Q: What does ML-hybrid DFT (HSE06) give for C17H12O3S (space group P21)?
A: The predicted bandgap is 3.59 eV.

Q: What does ML-DFT (r2SCAN) give for the neutral point defect V_N in orthorhombic Lu₃CoN₄ (space group Cmmm, No. 65) (N-rich chemical potentials)?
A: The formation energy is 0.85 eV.

Q: What does ML-r2SCAN+rVV10 with HSE06 band edges give for I41/a NbO2(100) on Pm-3m BaSnO3(100)?
A: The valence band step from BaSnO₃ to NbO₂ is 2.44 eV.

Q: What does ML-DFT (r2SCAN) give for the (010) facet of orthorhombic La₇In₁₄FeCo₇Si₇ (space group Imm2, No. 44)?
A: The adsorption energy E_ads of H at the r2SCAN level is -0.56 eV.